Surrogate-model predictions for materials that may not exist (not first-principles results)

| Compound | Space group | System | Theory | Ionization potential [eV] |
|---|---|---|---|---|
| Lu<sub>6</sub>Si<sub>4</sub>O<sub>17</sub> | P2/c | (001) slab, from the bulk band edges | ML-HSE | 6.97 |
| rhombohedral TlCO₃ | R3̄ | (101̄1) face, from the bulk band edges | ML-HSE | 7.10 |
| Cd<sub>2</sub>TiTe<sub>4</sub> | I-4 | (100) slab, from the bulk band edges | ML-r²SCAN+rVV10 | 5.59 |
| MgB2O4 | P1 | (001) surface, from the bulk band edges | ML-r²SCAN | 7.75 |
| Cs<sub>4</sub>Rb<sub>2</sub>Zn<sub>2</sub>O<sub>5</sub> | C2/m | (111) slab, from the bulk band edges | ML-HSE | 2.79 |
| Cs<sub>2</sub>SrPu<sub>3</sub>O<sub>12</sub> | P-1 | (1-11) slab, from the bulk band edges | ML-r²SCAN | 5.58 |
| Sr<sub>3</sub>CrO<sub>5</sub> | P4/nmm | (110) slab, from the bulk band edges | ML-r²SCAN+U | 3.71 |
| ScP3S9 | Cc | (010) surface, from the bulk band edges | ML-HSE | 7.21 |
| zircon (ZrSiO<sub>4</sub>) | - | (310) slab, from the bulk band edges | ML-HSE | 9.00 |
| NaAlOS | Pmc21 | (010) surface, from the bulk band edges | ML-HSE | 5.92 |
| Ca<sub>2</sub>FeGaO<sub>5</sub> | Ima2 | (100) slab, from the bulk band edges | ML-r²SCAN | 5.18 |
| Cu5O2(AsO4)2 | P-1 | (001) surface, from the bulk band edges | ML-HSE | 7.67 |
| TaRuBi | F-43m | (100) slab, from the bulk band edges | ML-r²SCAN | 4.14 |
| TiP<sub>2</sub>O<sub>7</sub> | P-1 | (001) slab, from the bulk band edges | ML-HSE | 10.32 |
| Sr<sub>3</sub>ScInSb<sub>4</sub> | Cc | (101) slab, from the bulk band edges | ML-HSE | 3.99 |
| Ag<sub>2</sub>SiO<sub>3</sub> | Cc | (010) slab, from the bulk band edges | ML-r²SCAN | 5.99 |
| KNaBeH<sub>4</sub> | P6<sub>3</sub> | (0001) slab, from the bulk band edges | ML-HSE | 5.43 |
| Li<sub>2</sub>UO<sub>4</sub> | Pbam | (110) slab, from the bulk band edges | ML-r²SCAN | 6.16 |
| Cu<sub>2</sub>Mg<sub>2</sub>TeO<sub>6</sub> | C2/m | (010) slab, from the bulk band edges | ML-HSE | 5.53 |
| Cd<sub>2</sub>NiZr<sub>2</sub>F<sub>12</sub>·6H<sub>2</sub>O | P2<sub>1</sub>/c | (001) slab, from the bulk band edges | ML-HSE | 8.61 |
| MgBeSi<sub>2</sub>As<sub>4</sub> | I-4 | (110) slab, from the bulk band edges | ML-HSE | 5.46 |
| CaSb2O4 | Pbcm | (110) surface, from the bulk band edges | ML-r²SCAN | 5.80 |
| Sr<sub>2</sub>MgCdAs<sub>2</sub>Se | P2/m | (10-2) slab, from the bulk band edges | ML-r²SCAN+rVV10 | 3.81 |
| Ba<sub>4</sub>TaN<sub>4</sub> | P2<sub>1</sub> | (10-1) slab, from the bulk band edges | ML-HSE | 2.24 |